ML-HSE predicts that melt-quenched amorphous SiYAlOx (Si:Y:Al = 51:25:24) (remark: a learned potential made the glass) has an estimated gap with tail states of 5.75 eV.

ML-r²SCAN predicts that amorphous Si53Al20Ti15Mg12 oxide (remark: a learned potential made the glass) has an estimated gap with tail states of 3.17 eV.

ML-HSE gives melt-quenched amorphous Sb–S (61 at.% Sb and 39 at.% S) (remark: a learned potential made the glass) an estimated band gap excluding tail states of 1.52 eV.

ML-HSE gives melt-quenched amorphous Ge–Si–Te–Se (13 at.% Ge, 16 at.% Si, 41 at.% Te and 30 at.% Se) (remark: a learned potential made the glass) an estimated band gap excluding tail states of 1.73 eV.

ML-HSE gives melt-quenched amorphous Si-Ti-O-N (cation ratio Si:Ti = 88:12, N/(N+O) = 0.1) (remark: a learned potential made the glass) an estimated gap with tail states of 3.76 eV.

ML-HSE gives melt-quenched amorphous TiTaSiOx (Ti:Ta:Si = 54:24:22) (remark: a learned potential made the glass) an estimated gap with tail states of 4.20 eV.

ML-HSE gives melt-quenched amorphous Ge–Sb–Te–S (18 at.% Ge, 13 at.% Sb, 6 at.% Te and 63 at.% S) (remark: a learned potential made the glass) an estimated band gap excluding tail states of 2.58 eV.

ML-r2SCAN+D3 predicts that melt-quenched amorphous Sb–Te–S (24 at.% Sb, 41 at.% Te and 35 at.% S) (remark: a learned potential made the glass) has an estimated band gap excluding tail states of 1.05 eV.

ML-HSE gives amorphous As44Ge13Ga8Te35 (remark: a learned potential made the glass) an estimated band gap excluding tail states of 1.47 eV.

ML-r²SCAN gives melt-quenched amorphous SiAlLaOx (Si:Al:La = 45:43:12) (remark: a learned potential made the glass) an estimated gap with tail states of 4.28 eV.

ML-HSE gives melt-quenched amorphous Ge–Si–S (18 at.% Ge, 33 at.% Si and 49 at.% S) (remark: a learned potential made the glass) an estimated band gap excluding tail states of 2.44 eV.

ML-HSE gives melt-quenched amorphous TiGaLaOx (Ti:Ga:La = 47:27:26) (remark: a learned potential made the glass) an estimated gap with tail states of 4.48 eV.

ML-HSE predicts that melt-quenched amorphous Si-Mg-O-N (cation ratio Si:Mg = 64:36, N/(N+O) = 0.07) (remark: a learned potential made the glass) has an estimated gap with tail states of 4.84 eV.

ML-HSE predicts that melt-quenched amorphous YTaSiOx (Y:Ta:Si = 54:26:20) (remark: a learned potential made the glass) has an estimated gap with tail states of 5.13 eV.

ML-r2SCAN+D3 gives melt-quenched amorphous Ge–Te (14 at.% Ge and 86 at.% Te) (remark: a learned potential made the glass) an estimated band gap excluding tail states of 0.91 eV.

ML-r2SCAN+D3 predicts that melt-quenched amorphous Ge–Sb–Se (20 at.% Ge, 17 at.% Sb and 63 at.% Se) (remark: a learned potential made the glass) has an estimated band gap excluding tail states of 1.70 eV.

ML-HSE predicts that amorphous Mg56Ta22Al22 oxide (remark: a learned potential made the glass) has an estimated gap with tail states of 5.02 eV.

ML-HSE predicts that amorphous As91La5Y4 oxide (remark: a learned potential made the glass) has an estimated gap with tail states of 4.42 eV.

ML-HSE gives amorphous Si79Al21 oxynitride with 8% N (remark: a learned potential made the glass) an estimated gap with tail states of 5.35 eV.

ML-r2SCAN+D3 predicts that melt-quenched amorphous Si–Te–Se (18 at.% Si, 23 at.% Te and 59 at.% Se) (remark: a learned potential made the glass) has an estimated band gap excluding tail states of 1.50 eV.

ML-r²SCAN predicts that melt-quenched amorphous Si-Y-O-N (cation ratio Si:Y = 61:39, N/(N+O) = 0.21) (remark: a learned potential made the glass) has an estimated gap with tail states of 3.77 eV.

ML-HSE predicts that melt-quenched amorphous Ge–Si–As–Se (29 at.% Ge, 8 at.% Si, 21 at.% As and 42 at.% Se) (remark: a learned potential made the glass) has an estimated band gap excluding tail states of 1.88 eV.

ML-r2SCAN+D3 predicts that amorphous Ge47As7Si9Te37 (remark: a learned potential made the glass) has an estimated band gap excluding tail states of 1.06 eV.

ML-HSE predicts that melt-quenched amorphous Si-La-O-N (cation ratio Si:La = 92:8, N/(N+O) = 0.14) (remark: a learned potential made the glass) has an estimated gap with tail states of 4.84 eV.

ML-r²SCAN gives amorphous Si52Al35La13 oxynitride with 39% N (remark: a learned potential made the glass) an estimated gap with tail states of 3.17 eV.

ML-r²SCAN gives melt-quenched amorphous LaSiYOx (La:Si:Y = 56:40:4) (remark: a learned potential made the glass) an estimated gap with tail states of 4.45 eV.

ML-r²SCAN gives melt-quenched amorphous LaMgSiOx (La:Mg:Si = 44:40:16) (remark: a learned potential made the glass) an estimated gap with tail states of 3.99 eV.

ML-HSE predicts that melt-quenched amorphous Si-Al-Y-O-N (cation ratio Si:Al:Y = 59:22:19, N/(N+O) = 0.06) (remark: a learned potential made the glass) has an estimated gap with tail states of 5.18 eV.

ML-HSE gives melt-quenched amorphous Ta-Si-La-Sc-O-N (cation ratio Ta:Si:La:Sc = 53:26:17:4, N/(N+O) = 0.4) (remark: a learned potential made the glass) an estimated gap with tail states of 3.47 eV.

ML-HSE predicts that amorphous Ge oxynitride with 24% N (remark: a learned potential made the glass) has an estimated gap with tail states of 3.48 eV.

ML-HSE gives amorphous Si55Ta39Y6 oxynitride with 6% N (remark: a learned potential made the glass) an estimated gap with tail states of 4.38 eV.

ML-HSE gives melt-quenched amorphous Si-Lu-Ti-O-N (cation ratio Si:Lu:Ti = 54:37:9, N/(N+O) = 0.33) (remark: a learned potential made the glass) an estimated gap with tail states of 3.44 eV.